compound	space group	theory	universal anisotropy
C8H4N8	P21	ML-r2SCAN+rVV10	4
Bi2 Ga1 Ge4 Mg1 P1	I-42d	ML-r2SCAN+rVV10	0.5